Machine-learning estimates for possibly hypothetical materials (not first-principles results):

Within ML-r2SCAN+rVV10, P3221 SiO2(10-10) on Pm-3n Nb3Au(111) (remark: this method failed a lab check) is found to have a work of separation of 3.7 J/m². I4/m Nb5Se4(100) on Pm-3m LaAlO3(100) was studied in ML-r2SCAN+rVV10 (remark: this method failed a lab check), where its work of separation equals 0.7 J/m². Within ML-r2SCAN+rVV10, TiTc (100) [Pm-3m] on top of BaO (100) [Fm-3m], coincidence cell 2 (remark: this method failed a lab check) is found to have a work of separation of 1.6 J/m². Within ML-r2SCAN+rVV10, Ni2Ge (100) [Pnma] on top of TiN (100) [Fm-3m] (remark: this method failed a lab check) is found to have a work of separation of 2.4 J/m². Within ML-r2SCAN+rVV10, Mo5Si3 (100) [I4/mcm] on top of Cu2CdSnTe4 (001) [I-42m] (remark: this method failed a lab check) is found to have a work of separation of 2.2 J/m². Within ML-r2SCAN+rVV10, Nb3Si (100) [P4_2/n] on top of MgF2 (100) [P4_2/mnm] (remark: this method failed a lab check) is found to have a work of separation of 0.9 J/m². CuInS2 (103) [I-42d] on top of TiAlN2 (001) [P4/mmm] [rock salt (100)] was studied in ML-r2SCAN+rVV10 (remark: this method failed a lab check), where its work of separation equals 1.9 J/m². P63/m AcCl3(10-10) on F-43m LiAlSi(100) was studied in ML-r2SCAN+rVV10 (remark: this method failed a lab check), where its work of separation equals 0.5 J/m².